Machine-learning estimates, not calculations

{"formula": "ferroelectric orthorhombic HfO2", "case": "Co interstitial as a nearest neighbour of La at a site normally held by Hf", "xc": "estimated HSE06", "remark": "shallow levels aren't counted", "CBM-referenced depth of ε(-1/-2) [eV]": 0.95}